Values estimated by a neural network for possibly hypothetical materials

formula, functional, remark, reversible work of separation per unit interface area [J/m²]
two-layer Tb2GeI2 (bulk space group 166), ML-r²SCAN+rVV10, this method failed a lab check, 0.226